Estimates for ideal, clean interfaces

| Crystal | Theory | Remark | Work of separation W_sep [J m⁻²] |
|---|---|---|---|
| anti-K2NiF4-type Ca4P2O(001) grown on tetragonal HgCdTe2(112) [zincblende (110)] | ML-predicted r2SCAN+rVV10 | - | 0.47 |
| P63/mmc Pm(0001) on P63/mmc Cd(10-11) | ML-predicted r2SCAN+rVV10 | - | 2.15 |
| hexagonal NbSe2(0001) grown on cubic NiMnSb(111) | ML-predicted r2SCAN+rVV10 | - | 1.69 |
| Pnnm Zr2Se(100) on P-3m1 ZrTe2(0001) | ML-predicted r2SCAN+rVV10 | - | 0.75 |
| cubic SrTl(100) grown on cubic HfN(100) | ML-predicted r2SCAN+rVV10 | - | 1.43 |
| rhombohedral Tl2O(0001) grown on 6H SiC(0001)A | ML-predicted r2SCAN+rVV10 | - | 0.87 |
| tetragonal Cu2CdGeSe4(103) grown on cubic Ge(110) | ML-predicted r2SCAN+rVV10 | - | 1.23 |
| P3121 AlAsO4(10-12) on R-3c TeO3(01-12) | ML-predicted r2SCAN+rVV10 | - | 1.76 |
| P-4m2 InGaAs2(112) [zincblende (110)] on Pnma SrHfO3(001) | ML-predicted r2SCAN+rVV10 | - | 1.31 |
| cubic Mo3Si(100) grown on face-centered cubic Au(111) | ML-predicted r2SCAN+rVV10 | - | 3.06 |
| Ga(010)/W2C(101) interface | ML-predicted r2SCAN+rVV10 | this method has passed no lab check, and failed one on pairs that react | 3.07 |
| cubic NiMnSb(111) grown on orthorhombic Y3Ge5(010) | ML-predicted r2SCAN+rVV10 | - | 2.19 |
| rhombohedral AlF3(10-14) grown on orthorhombic Si2CN4(100) | ML-predicted r2SCAN+rVV10 | - | 1.22 |
| hexagonal WC(11-20) grown on cubic Rb2PtCl6(110) | ML-predicted r2SCAN+rVV10 | this method failed a lab check: work of separation | 1.2 |
| Fm-3m YB12(110) on P-3m1 CaMg2Sb2(10-11) | ML-predicted r2SCAN+rVV10 | this method failed a lab check: work of separation | 1.61 |
| P-Ti3AlC(100) grown on rhombohedral RbYS2(0001) | ML-predicted r2SCAN+rVV10 | this method failed a lab check: work of separation | 0.26 |